Surrogate-model predictions

{"formula": "ferroelectric orthorhombic ZrO2 (110)/Sr4As2O (001)", "xc": "surrogate r2SCAN+rVV10", "work of separation per unit area [J m⁻²]": 1.82}